Estimates, from a fitted model

Each compound, then its ML-estimated bulk modulus K [gigapascals]
CeW6 | 230
Cd21P25 (No. 167) | 65
Nd5P2BrO10 | 105
SrAl2(SnS4)2 | 31.4
Rb6NiSb2TeS8 | 18.6
FeBSe3 | 43.8
Co17Si31 | 183
Ho2Zr2O7 | 169
Sc2C3 | 161
GeB2 | 152
Y3InSe6 | 59
CuSr5Se4Cl4O12 (No. 15) | 45.8
YAu12 | 146
Fe0.1Mn0.9 | 114
CsFe(SeO4)2 (No. 11) | 31.7
Mn2Tl1.49Cd0.51O7 | 195
Sb2TeI | 31.8
Gd0.98FeBi0.02O3 | 186
Ba(CrSb3)4 (No. 204) | 65
Zn3O4 | 150
Cr2GaO (No. 194) | 135
NdEuGeO5 | 120
P21 Mg(ClO3)2 | 20.8
C2/m Zr6P5 | 144